Predictions of a model fitted to DFT for possibly hypothetical materials (not first-principles results)

ML-r2SCAN run on NiB4Pt3Rh2 in P-42m, (102) surface finished: surface formation energy = 1.68 J m⁻²
ML-r2SCAN run on Sr3Mg2Al10Se8O12 in P-1, triclinic finished: optical dielectric constant calculated with r2SCAN = 3.65
ML-r2SCAN run on Sr2AgAu3Bi4 in P-4m2 finished: bare plasma frequency ωpl = 3.83 eV
ML-r2SCAN+rVV10 run on bilayer RuOCl2 (remark: this method failed a lab check) finished: reversible work of separation per unit interface area = 0.270 J m⁻²